Estimated by a model fitted to DFT

* gallium antimonide-I, nearest-neighbor F$_{Sb}$–Sr$_{Ga}$ pair: surrogate DFT-HSE06 (remark: shallow levels aren't counted) charge-state transition level (-1/+1) referenced to the VBM 0.43 eV
* IGZO (InGaZnO$_{4}$) in P2/m, No. 10, nearest-neighbor V$_{Ga}$–V$_{In}$ pair, ordered alloy structure: estimated DFT-HSE06 E$_{bind}$ (isolated defects minus complex) for neutral pair from neutral constituents 1.03 eV
* ZB gallium(III) arsenide, nearest-neighbor Lu$_{Ga}$–V$_{Ga}$ pair: estimated DFT-HSE06 (remark: shallow levels aren't counted) charge-state transition level (-2/-1) referenced to the VBM 0.53 eV
* diamond cubic Si in Fd-3m, Ag on Si's site next to interstitial Cr: ML-DFT-HSE06 E$_{bind}$ (isolated defects minus complex) for E$_{F}$ at the VBM 0.87 eV